Compound & Symmetry & Theory & Resistivity ρ at 300 K [μΩ·cm] \\
\hline
hexagonal Ti$_{31}$In$_{14}$Si$_{7}$C$_{21}$ & P6$_{3}$/mmc & ML-r2SCAN & 35 \\